Surrogate-model predictions

- 2H-S2W [P63/mmc, no. 194], Co in an interstitial position neighboring Li at the W position: ML-HSE06 complex binding energy (isolated defects minus complex) for (Li_W-Co_i)^2- from Li_W^3- + Co_i^1+ 1.98 eV
- ordered Hf0.5Zr0.5O2 [Pc, no. 7], Ta at the Hf position neighboring Sr at the Zr position, an ordered alloy: estimated HSE06 complex binding energy (isolated defects minus complex) for (Sr_Zr-Ta_Hf)^4- from Sr_Zr^2- + Ta_Hf^2- -0.17 eV
- HfO4Si [I41/amd, no. 141], missing O atom neighboring Zr at the Hf position: ML-predicted HSE06 complex binding energy (isolated defects minus complex) for Fermi level in the middle of the gap 0.07 eV
- c-In2O3, Se at the O position neighboring Mo at the In position: estimated HSE06 complex binding energy (isolated defects minus complex) for neutral defects 0.36 eV
- monoclinic Ga2O3, Si at the Ga position neighboring Mn at the Ga position: ML-predicted HSE06 complex binding energy (isolated defects minus complex) for neutral defects 1.89 eV
- HfO2 [Pca21, no. 29], missing Hf atom neighboring La at the Hf position: estimated HSE06 complex binding energy (isolated defects minus complex) for (La_Hf-v_Hf)^5- from La_Hf^1- + v_Hf^4- -0.13 eV
- rhombohedral LaAlO3 [R-3c], Nb on Al's site next to Ti on La's site: ML-HSE06 complex binding energy (isolated defects minus complex) for (Nb_Al-Ti_La)^3+ from Nb_Al^2+ + Ti_La^1+ 0.14 eV
- wurtzite AlN, N self-interstitial neighboring N on the Al site: ML-predicted HSE06 complex binding energy (isolated defects minus complex) for neutral defects 3.72 eV
- β-N4Si3, Ti at the Si position neighboring Be at the Si position: ML-predicted HSE06 complex binding energy (isolated defects minus complex) for (Be_Si-Ti_Si)^2- from Be_Si^2- + Ti_Si^0 0.31 eV
- 4H-CSi, Cr in an interstitial position neighboring vanadium at the Si position: ML-estimated HSE06 complex binding energy (isolated defects minus complex) for neutral defects 2.1 eV
- cubic AsB, Ti at the B position neighboring Ca at the B position: surrogate HSE06 complex binding energy (isolated defects minus complex) for (Ca_B-Ti_B)^1- from Ca_B^1- + Ti_B^0 0.13 eV
- cubic O3Y2 [Ia-3, no. 206], O self-interstitial neighboring La at the Y position: ML-estimated HSE06 complex binding energy (isolated defects minus complex) for (La_Y-O_i)^2+ from La_Y^0 + O_i^2+ 0.21 eV
- α-quartz O2Si [P3221, no. 154], O self-interstitial neighboring F at the O position: surrogate HSE06 complex binding energy (isolated defects minus complex) for Fermi level at the valence band maximum -0.41 eV
- rutile (O2Ti), missing Ti atom neighboring Si at the Ti position: ML-estimated HSE06 complex binding energy (isolated defects minus complex) for (Si_Ti-v_Ti)^0 from Si_Ti^0 + v_Ti^0 0.31 eV
- zinc-blende InP [F-43m, no. 216], Re at the In position neighboring La at the In position: estimated HSE06 complex binding energy (isolated defects minus complex) for Fermi level at the valence band maximum 0.15 eV
- wurtzite GaN, S at the N position neighboring Mn at the Ga position: ML-estimated HSE06 complex binding energy (isolated defects minus complex) for neutral defects 2.45 eV
- ceria (CeO2) [Fm-3m, no. 225], Fe at the Ce position neighboring Ca at the Ce position: ML-estimated HSE06 complex binding energy (isolated defects minus complex) for neutral defects 0.85 eV
- diamond cubic Si, C in an interstitial position neighboring substitutional Pd: ML-estimated HSE06 complex binding energy (isolated defects minus complex) for (Pd_Si-C_i)^1- from Pd_Si^1- + C_i^0 1.71 eV
- fluorite CaF2, Mg at the Ca position neighboring Ga at the F position: ML-estimated HSE06 complex binding energy (isolated defects minus complex) for (Ga_F-Mg_Ca)^0 from Ga_F^0 + Mg_Ca^0 1.02 eV
- CuAu-type In0.5Ga0.5As, Sn at the In position neighboring Se at the As position, an ordered alloy: estimated HSE06 complex binding energy (isolated defects minus complex) for Fermi level at the conduction band minimum -0.32 eV
- O4SiZr [I41/amd, no. 141], H in an interstitial position neighboring Mg at the Si position: ML-HSE06 complex binding energy (isolated defects minus complex) for (Mg_Si-H_i)^3- from Mg_Si^2- + H_i^1- -0.5 eV
- zinc-blende Si0.5Ge0.5 [F-43m, no. 216], Sb at the Si position neighboring Au at the Si position, an ordered alloy: estimated HSE06 complex binding energy (isolated defects minus complex) for Fermi level at the valence band maximum 0.06 eV
- hexagonal La2O3 [P-3m1], Se on O's site next to Y on La's site: surrogate HSE06 complex binding energy (isolated defects minus complex) for (Se_O-Y_La)^2+ from Se_O^2+ + Y_La^0 0.44 eV
- 3C-GaP, Na at the Ga position neighboring Ga on the P site: ML-estimated HSE06 complex binding energy (isolated defects minus complex) for (Ga_P-Na_Ga)^1- from Ga_P^0 + Na_Ga^1- 1.2 eV
- m-O2Zr, Na in an interstitial position neighboring F at the O position: ML-HSE06 complex binding energy (isolated defects minus complex) for Fermi level at the host's own trapped hole's level -0.13 eV
- sapphire (Al2O3), Cu in an interstitial position neighboring W at the Al position: ML-estimated HSE06 complex binding energy (isolated defects minus complex) for Fermi level at the conduction band minimum 1.36 eV
- zinc-blende AsGa, S at the As position neighboring Cl at the As position: ML-HSE06 complex binding energy (isolated defects minus complex) for Fermi level at the valence band maximum -0.45 eV
- cubic SeZn, H in an interstitial position neighboring B at the Zn position: ML-predicted HSE06 complex binding energy (isolated defects minus complex) for neutral defects 2.7 eV
- rutile GeO2 [P42/mnm], C on O's site next to interstitial Na: ML-HSE06 complex binding energy (isolated defects minus complex) for (C_O-Na_i)^3+ from C_O^2+ + Na_i^1+ -0.24 eV
- c-BN, Cr in an interstitial position neighboring O at the N position: estimated HSE06 complex binding energy (isolated defects minus complex) for (O_N-Cr_i)^0 from O_N^1+ + Cr_i^1- 2.3 eV
- Cu2O [Pn-3m], In on Cu's site next to Sr on Cu's site: surrogate HSE06 complex binding energy (isolated defects minus complex) for (In_Cu-Sr_Cu)^1+ from In_Cu^0 + Sr_Cu^1+ 0.16 eV
- MgO [Fm-3m, no. 225], Ni in an interstitial position neighboring Fe at the Mg position: estimated HSE06 complex binding energy (isolated defects minus complex) for (Fe_Mg-Ni_i)^2- from Fe_Mg^1- + Ni_i^0 + e⁻ 0.92 eV